A fitted model's guesses (not calculations):

With ML-r²SCAN, we obtain for F4 K2 O1 Te1 (Cmcm) (at T = 300 K) an isotopically pure lattice thermal conductivity of 0.9 W/(m·K).

Calculations on Cd2 O1 Se1 (I-42d) (at T = 300 K) with ML-r²SCAN yield an isotopically pure lattice thermal conductivity of 3 W/(m·K).

Calculations on Ca5SeS3O (C2) (temperature: 300) with ML-r²SCAN yield an average lattice thermal conductivity κL at 300 K without isotope scattering (Boltzmann transport equation, r2SCAN) of 5 W/(m·K).

Calculations on Ca3GeO3 (R-3) (at 300 K) with ML-r²SCAN yield an isotopically pure lattice thermal conductivity of 5 W/(m·K).

With ML-r2SCAN+rVV10, we obtain for Li3P (P63/mmc) an average lattice thermal conductivity κL at 300 K without isotope scattering (Boltzmann transport equation, r2SCAN) of 4 W/(m·K).

Calculations on Mn1 S6 Sc1 Y2 (P21/c) (at T = 300 K) with ML-r²SCAN yield an isotopically pure lattice thermal conductivity of 1.9 W/(m·K).

Calculations on C13H12O2 (P-1) (at T = 300 K) with ML-r2SCAN+rVV10 yield an isotopically pure lattice thermal conductivity of 1.7 W/(m·K).

With ML-r²SCAN, we obtain for Ag3 Li1 O6 Si2 (C2/m) (at T = 300 K) an isotopically pure lattice thermal conductivity of 10 W/(m·K).

Calculations on K3UBr6 (P21/c) (at 300 K) with ML-r2SCAN+U+rVV10 yield an isotopically pure lattice thermal conductivity of 0.4 W/(m·K).

Calculations on As1 Ge2 P3 Zn2 (Pmc21) (at T = 300 K) with ML-r²SCAN yield an isotopically pure lattice thermal conductivity of 32 W/(m·K).

Calculations on HfZr2O6 (P41212) with ML-r²SCAN yield an average lattice thermal conductivity κL at 300 K without isotope scattering (Boltzmann transport equation, r2SCAN) of 5 W/(m·K).

Calculations on Dy2 In1 Se4 Tl1 (R-3m) with ML-r2SCAN+rVV10 yield an average lattice thermal conductivity κL at 300 K without isotope scattering (Boltzmann transport equation, r2SCAN) of 1.1 W/(m·K).

Calculations on Ag1 Lu1 S3 Sr1 (C2/m) (temperature: 300) with ML-r2SCAN+rVV10 yield an average lattice thermal conductivity κL at 300 K without isotope scattering (Boltzmann transport equation, r2SCAN) of 1.3 W/(m·K).

Calculations on copper iron selenide (CuFeSe2) (P-4m2) (at T = 300 K) with ML-r²SCAN yield an isotopically pure lattice thermal conductivity of 8 W/(m·K).

With ML-r²SCAN, we obtain for Mg2 O1 Te1 (P-4m2) (at T = 300 K) an isotopically pure lattice thermal conductivity of 9 W/(m·K).

Calculations on Cs1 F5 H4 (I41/a) (at T = 300 K) with ML-r²SCAN yield an isotopically pure lattice thermal conductivity of 1.0 W/(m·K).

With ML-r2SCAN+U, we obtain for RhBO3 (Pnma) (at 300 K) an isotopically pure lattice thermal conductivity of 44 W/(m·K).

Calculations on Y3InS6 (Ia-3) (at 300 K) with ML-r2SCAN+rVV10 yield an isotopically pure lattice thermal conductivity of 3 W/(m·K).

With ML-r²SCAN, we obtain for C22H22N4 (P-1) an average lattice thermal conductivity κL at 300 K without isotope scattering (Boltzmann transport equation, r2SCAN) of 1.7 W/(m·K).

Calculations on As7 At1 Cu24 S32 (Cm) (temperature: 300) with ML-r²SCAN yield an average lattice thermal conductivity κL at 300 K without isotope scattering (Boltzmann transport equation, r2SCAN) of 2.2 W/(m·K).

Calculations on Cs2 Ge2 Pd1 Te9 Tl2 (Fmmm) (temperature: 300) with ML-r2SCAN+rVV10 yield an average lattice thermal conductivity κL at 300 K without isotope scattering (Boltzmann transport equation, r2SCAN) of 0.27 W/(m·K).

Calculations on Na3InCr2S6 (C2/m) (at 300 K) with ML-r²SCAN yield an isotopically pure lattice thermal conductivity of 4 W/(m·K).

Calculations on AlAsSe3 (C2/m) with ML-r²SCAN yield an average lattice thermal conductivity κL at 300 K without isotope scattering (Boltzmann transport equation, r2SCAN) of 3 W/(m·K).

Calculations on Ca2 Pd1 S4 (Imm2) (at T = 300 K) with ML-r2SCAN+rVV10 yield an isotopically pure lattice thermal conductivity of 2.4 W/(m·K).

With ML-r²SCAN, we obtain for Ba2Gd16TaAuO29 (C2/c) (temperature: 300) an average lattice thermal conductivity κL at 300 K without isotope scattering (Boltzmann transport equation, r2SCAN) of 2.0 W/(m·K).

Calculations on SrMg8Hg3S12 (P1) (at 300 K) with ML-r²SCAN yield an isotopically pure lattice thermal conductivity of 1.6 W/(m·K).

With ML-r²SCAN, we obtain for Ca1 Lu2 O4 (Cmcm) (at T = 300 K) an isotopically pure lattice thermal conductivity of 7 W/(m·K).

With ML-r²SCAN, we obtain for Mg4Al8ZnSi5P18 (C2/m) (at 300 K) an isotopically pure lattice thermal conductivity of 14 W/(m·K).

Calculations on O5 P1 Te1 Tl1 (P-1) (at T = 300 K) with ML-r²SCAN yield an isotopically pure lattice thermal conductivity of 1.0 W/(m·K).

Calculations on Cr1 S3 Y1 (Pnma) (at T = 300 K) with ML-r²SCAN yield an isotopically pure lattice thermal conductivity of 3 W/(m·K).

Calculations on Ca1 N2 Sr1 (C2/m) (at T = 300 K) with ML-r²SCAN yield an isotopically pure lattice thermal conductivity of 5 W/(m·K).

Calculations on O6 S1 Sr3 (Ccce) with ML-r2SCAN+rVV10 yield an average lattice thermal conductivity κL at 300 K without isotope scattering (Boltzmann transport equation, r2SCAN) of 1.6 W/(m·K).